La5Sc5Si6 [Amm2]; ML-r²SCAN; plasma frequency 1.5 eV
tetragonal BiGa2O6 [P4_2/mnm, tetragonal]; ML-r²SCAN; plasma frequency 1.3 eV